Estimated by a model fitted to DFT

ML-r2SCAN+rVV10 run on TiO2(110) (P42/mnm)/rhombohedral CuRhO2(10-14) stack finished: work of separation = 2.58 J/m²
ML-r2SCAN+rVV10 run on fcc Pt(100)/rhombohedral SnSb2Te4(0001) stack (remark: this method failed a lab check: work of separation) finished: work of separation = 2.03 J/m²
ML-r2SCAN+rVV10 run on hexagonal Pd2Ge(10-10)/cubic HfO2(110) stack (remark: this method failed a lab check: work of separation) finished: work of separation = 1.28 J/m²
ML-r2SCAN+rVV10 run on Pm-3m RuAl(110) on I4/mcm Ba3SiO5(112) (remark: this method failed a lab check: work of separation) finished: work of separation = 0.51 J/m²
ML-r2SCAN+rVV10 run on α-Ta(100)/monoclinic BiVO4(010) stack (remark: this method failed a lab check: work of separation) finished: work of separation = 2.79 J/m²
ML-r2SCAN+rVV10 run on fcc Pd(111)/C49 ZrSi2(021) stack finished: work of separation = 4.29 J/m²
ML-r2SCAN+rVV10 run on delafossite PtCoO2(0001)/hexagonal LaSeF(0001) stack (remark: this method failed a lab check: work of separation) finished: work of separation = 1.55 J/m²
ML-r2SCAN+rVV10 run on α-Ta(110)/orthorhombic Ru5Si3(110) stack finished: work of separation = 5.13 J/m²